Surrogate-model predictions

{"compound": "Be(0001) on Ta2O5(110) (B-type pentoxide structure)", "method": "ML-estimated r²SCAN+rVV10", "remark": "this method failed a lab check: a work of adhesion's change between two substrates", "ideal work of separation [J/m²]": 1.07}
{"compound": "PdGa(100) on top of Ca₃SnO(100)", "method": "ML-estimated r²SCAN+rVV10", "remark": "this method failed a lab check: work of separation", "ideal work of separation [J/m²]": 1.34}
{"compound": "WN(101̄0) on top of In(101)", "method": "ML-estimated r²SCAN+rVV10", "ideal work of separation [J/m²]": 0.91}
{"compound": "Ag(110) on top of PbTe(110)", "method": "ML-estimated r²SCAN+rVV10", "remark": "this method failed a lab check: work of separation", "ideal work of separation [J/m²]": 1}
{"compound": "ZnGeAs₂(101) on top of CuInSe₂(101)", "method": "ML-estimated r²SCAN+rVV10", "ideal work of separation [J/m²]": 0.85}
{"compound": "F-43m AlP(100) on P21/c Ca3WO6(010)", "method": "ML-estimated r²SCAN+rVV10", "ideal work of separation [J/m²]": 1.68}
{"compound": "ThN(100) on top of AuI(001)", "method": "ML-estimated r²SCAN+rVV10", "remark": "this method failed a lab check: work of separation", "ideal work of separation [J/m²]": 1.08}
{"compound": "P21/c XeF4(10-2) on Cmc21 HfGeTe4(010)", "method": "ML-estimated r²SCAN+rVV10", "ideal work of separation [J/m²]": 0.32}
{"compound": "Cmcm HfSi2(010) on Fm-3m SrF2(111)", "method": "ML-estimated r²SCAN+rVV10", "remark": "this method failed a lab check: work of separation", "ideal work of separation [J/m²]": 0.84}
{"compound": "TbVO₄(110) on top of KCl(100)", "method": "ML-estimated r²SCAN+rVV10", "ideal work of separation [J/m²]": 0.35}
{"compound": "P63/mmc Hf2S(0001) on Fm-3m Co2MnSi(211)", "method": "ML-estimated r²SCAN+rVV10", "ideal work of separation [J/m²]": 4.23}
{"compound": "C2/c Ta2O5(100) on P63/mmc CuAlO2(11-20)", "method": "ML-estimated r²SCAN+rVV10", "ideal work of separation [J/m²]": 1.51}